Estimated by a model fitted to DFT

| Formula | Functional | Remark | Work of separation per unit area [J/m2] |
|---|---|---|---|
| TaAs₂(10-1)/Nb₂B₃(111) interface | ML-estimated r²SCAN+rVV10 | - | 1.9 |
| AgScO₂(11-20)/BaGeO₃(001) interface | ML-estimated r²SCAN+rVV10 | - | 0.97 |
| Fd-3m PrPt2(100) on R-3m NaN3(01-12) | ML-estimated r²SCAN+rVV10 | this method failed a lab check: work of separation | 0.96 |
| P63/mmc Mg(0001) on Pnma BaBr2(001) | ML-estimated r²SCAN+rVV10 | this method failed a lab check: work of separation | 0.28 |
| PrMg(111)/VN(100) interface | ML-estimated r²SCAN+rVV10 | - | 1.98 |
| Cu₂SnTe₃(101)/MoP(0001) interface | ML-estimated r²SCAN+rVV10 | - | 2.83 |
| ZnPdF₆(01-12)/rhombohedral Ga₂O₃(01-12) interface | ML-estimated r²SCAN+rVV10 | - | 0.96 |
| Ru₇B₃(11-20)/RuO₂(110) interface | ML-estimated r²SCAN+rVV10 | - | 2.85 |
| Au(110)/trigonal GeO₂(10-11) interface | ML-estimated r²SCAN+rVV10 | this method failed a lab check: work of separation | 1.33 |
| K(110)/Ti₂AlC(0001) interface | ML-estimated r²SCAN+rVV10 | - | 0.87 |
| Er(0001)/Yb(110) interface | ML-estimated r²SCAN+rVV10 | - | 1.87 |
| hexagonal La(0001)/Nb₂₁S₈(110) interface | ML-estimated r²SCAN+rVV10 | - | 2.93 |
| Gd₂BiO₂(101)/LaNi₂(100) interface | ML-estimated r²SCAN+rVV10 | - | 2.15 |
| P6/mmm LaCu2(0001) on Pm-3m CuAu3(111) | ML-estimated r²SCAN+rVV10 | - | 2.57 |
| Pt₃Si(11-1)/AgBr(100) interface | ML-estimated r²SCAN+rVV10 | this method failed a lab check: work of separation | 1.29 |
| YPd₃(100)/ScSb(100) interface | ML-estimated r²SCAN+rVV10 | - | 2.97 |
| TaAs(101)/Pt(110) interface | ML-estimated r²SCAN+rVV10 | - | 4.05 |
| InTe(111)/ScSi(010) interface | ML-estimated r²SCAN+rVV10 | - | 1.41 |
| Pnma IrSi(010) on R-3 Y6WO12(11-20) | ML-estimated r²SCAN+rVV10 | this method failed a lab check: work of separation | 1.43 |
| Pbcn W2C(010) on Fd-3m HfW2(110) | ML-estimated r²SCAN+rVV10 | - | 5.76 |
| V₃B₄(112)/cubic CdS(111)A interface | ML-estimated r²SCAN+rVV10 | this method failed a lab check: work of separation | 1.48 |
| P4/mmm MnPt(001) on F-43m InP(110) | ML-estimated r²SCAN+rVV10 | this method failed a lab check: work of separation | 2.32 |
| Co₂FeAl(100)/ZrPtGe(001) interface | ML-estimated r²SCAN+rVV10 | - | 3.95 |
| Ca₃VN₃(010)/Ba₅Nb₄O₁₅(0001) interface | ML-estimated r²SCAN+rVV10 | - | 1.02 |
| CoGa₃(001)/TiC(100) interface | ML-estimated r²SCAN+rVV10 | - | 2.38 |
| Ag₂BaSnSe₄(010)/Sr₂NI(0001) interface | ML-estimated r²SCAN+rVV10 | - | 0.64 |
| Mo₃Si(110)/PbTi₃O₇(100) interface | ML-estimated r²SCAN+rVV10 | this method failed a lab check: work of separation | 1.88 |
| R-3m B13C2(01-15) on F-43m ZnS(110) | ML-estimated r²SCAN+rVV10 | this method failed a lab check: work of separation | 1.47 |
| Nb₃Te₄(10-10)/Sr₃BiN(100) interface | ML-estimated r²SCAN+rVV10 | this method failed a lab check: work of separation | 1.5 |
| HoRh(110)/LiZnN(110) interface | ML-estimated r²SCAN+rVV10 | this method failed a lab check: work of separation | 2.85 |
| Ba₅Ta₄O₁₅(0001)/MgBe₂N₂(0001) interface | ML-estimated r²SCAN+rVV10 | - | 0.87 |
| YIr₂(111)/YAg(110) interface | ML-estimated r²SCAN+rVV10 | - | 2.89 |